Predictions of a model fitted to DFT for materials that may not exist:

When ZrIr3 on CdTe(001) is calculated with ML-DFT-r2SCAN, the interfacial energy is 0.92 J m-2.
We ran ML-r²SCAN+rVV10 with HSE06 band edges on a cubic ScS(100) contact on distorted antiperovskite Ca3AsN(110) (remark: this method failed a lab check) and found that its n-type Schottky barrier height is 1.00 eV.
When Zr8Ni5Ir9 (space group P1) is calculated with ML-DFT-r2SCAN, the plasma frequency is 2.22 eV.
When the Cu(111)/1L-WSi2N4 contact is calculated with ML-r²SCAN+rVV10, the work of adhesion W_adh for rigid separation is 0.45 J m-2.
We ran ML-r²SCAN+rVV10 with HSE06 band edges on a SiO2(100) (P41212)/chalcopyrite-type CuPN2(100) heterostructure and found that its ΔEv (film relative to the substrate) is -2.92 eV.
We ran ML-DFT-r2SCAN on HfW2 on Ga2AsP(110) and found that its interfacial energy is 0.50 J m-2.
When a neutral Ge vacancy defect in GST124 (GeSb2Te4) (space group R3m) (Ge-rich regime) is calculated with ML-r²SCAN+rVV10, the E_form is 0.23 eV.
When YCuO3 (space group C2) is calculated with ML-DFT-r2SCAN, the predicted band gap Eg is 0.56 eV.